Estimated by a model fitted to DFT

Compound, Method, Remark, W_sep [J m⁻²]
BaF2(111) with an Ag(111) overlayer, ML-r²SCAN+rVV10, this method failed a lab check: a work of adhesion's change between two substrates, 0.44
hexagonal Ta2GaC(0001)/tetragonal W5Si3(101) interface, ML-r²SCAN+rVV10, -, 5.03
tetragonal CuAu(101)/orthorhombic BaGeO3(001) interface, ML-r²SCAN+rVV10, this method failed a lab check: work of separation, 0.88
rutile IrO2(100)/rhombohedral LaCuO3(11-20) interface, ML-r²SCAN+rVV10, -, 3.3
Nb-terminated Nb2AlC(0001) with a Cu(111) overlayer, ML-r²SCAN+rVV10, "this method has passed no lab check, and failed one on pairs that react", 4.28
tetragonal Ni3P(101)/hexagonal HfB2(10-11) interface, ML-r²SCAN+rVV10, -, 3.94
hexagonal WC(10-10)/D03 LaMg3(100) interface, ML-r²SCAN+rVV10, -, 3.16
cubic NbC(100)/β′-NbRu(101) interface, ML-r²SCAN+rVV10, -, 3.69
monoclinic Pd7Se2(001)/SiO2(001) [P4_32_12] interface, ML-r²SCAN+rVV10, this method failed a lab check: work of separation, 1.77
fcc Pt(100)/monoclinic TaON(111) interface, ML-r²SCAN+rVV10, this method failed a lab check: work of separation, 2.1
orthorhombic Hf3AlN(001)/tetragonal Li2CN2(101) interface, ML-r²SCAN+rVV10, this method failed a lab check: work of separation, 1.02
cubic ErNiSb(110)/cubic Tm2O3(110) interface, ML-r²SCAN+rVV10, -, 1.73